Estimated by a model fitted to DFT

Crystal, Functional, Remark, Work of separation [J/m²]
Pt3Ge2(100)/titanium(0001) stack, surrogate r2SCAN+rVV10, -, 4.57
nickel oxide (100)/Sr2ZnN2(001) stack, surrogate r2SCAN+rVV10, -, 0.94
MgAu(110)/silver bromide (100) stack, surrogate r2SCAN+rVV10, this method failed a lab check: work of separation, 0.97
iron palladium (001)/Pt2Si3(10-10) stack, surrogate r2SCAN+rVV10, -, 3.53
silver(110)/NbRu(101) stack, surrogate r2SCAN+rVV10, -, 2.58
titanium aluminide (001)/Pt3Si(110) stack, surrogate r2SCAN+rVV10, -, 5.24
Pm-3m ScAl3(100) on P63/mmc WSe2(0001), surrogate r2SCAN+rVV10, this method failed a lab check: work of separation, 0.54
film of aluminum(001) on lead tungstate (001), surrogate r2SCAN+rVV10, this method failed a lab check: a work of adhesion's change between two substrates, 0.93
Im-3m Li(110) on Pnnm RuAs2(010), surrogate r2SCAN+rVV10, this method failed a lab check: work of separation, 2.12
silver bromide (100)/gallium antimonide (100) stack, surrogate r2SCAN+rVV10, -, 0.67
I4/mcm Hf2Ge(101) on P-6m2 MoP(10-10), surrogate r2SCAN+rVV10, -, 3.13
molybdenum(100)/magnesium dititanate (110) stack, surrogate r2SCAN+rVV10, this method failed a lab check: work of separation, 2.07
trichromium silicide (100)/Cu2SnTe3(010) stack, surrogate r2SCAN+rVV10, -, 1.96
ruthenium diantimonide (010)/bismuth oxyselenide (101) stack, surrogate r2SCAN+rVV10, -, 0.37
scandium monoselenide (100)/VIr3(111) stack, surrogate r2SCAN+rVV10, -, 2.56
niobium carbide (100)/dysprosium(0001) stack, surrogate r2SCAN+rVV10, -, 2.87
Ir4Si5(001)/NdHg(110) stack, surrogate r2SCAN+rVV10, -, 2.61
hexagonal molybdenum ditelluride (0001)/SrSi6N8(110) stack, surrogate r2SCAN+rVV10, -, 0.35
CuAl(10-1)/iron(110) stack, surrogate r2SCAN+rVV10, -, 3.38
YRh2(111)/rhombohedral lanthanum aluminate (10-11) stack, surrogate r2SCAN+rVV10, this method failed a lab check: work of separation, 2.19
MgCu2(110)/lutetium titanate (110) stack, surrogate r2SCAN+rVV10, this method failed a lab check: work of separation, 1.16
Fd-3m Ti2C(100) on I4/mmm Ba3In2O6(001), surrogate r2SCAN+rVV10, this method failed a lab check: work of separation, 2.82
polonium(100)/HoTl(110) stack, surrogate r2SCAN+rVV10, -, 1.49
P-62m Pt2Ge(10-10) on Fm-3m InTe(100), surrogate r2SCAN+rVV10, -, 1.53
copper tantalum sulfide (110)/sodium iodide (110) stack, surrogate r2SCAN+rVV10, -, 0.5
R-3m KLaO2(0001) on Pna21 ZnCl2(010), surrogate r2SCAN+rVV10, -, 0.3
Pm-3m ZrRh3(110) on Pm-3m HoTl(110), surrogate r2SCAN+rVV10, -, 4.19
monoclinic molybdenum dioxide (10-1)/ZnPdF6(0001) stack, surrogate r2SCAN+rVV10, this method failed a lab check: work of separation, 1.01
P-3m1 La2O3(0001) on R3m InSe(0001), surrogate r2SCAN+rVV10, -, 0.42
iron(111)/SrGd2O4(100) stack, surrogate r2SCAN+rVV10, this method failed a lab check: work of separation, 1.04
TiIr3(111)/tetragonal molybdenum dioxide (101) stack, surrogate r2SCAN+rVV10, -, 3.45
ZrRu(100)/Rb2PtC2(10-10) stack, surrogate r2SCAN+rVV10, this method failed a lab check: work of separation, 0.59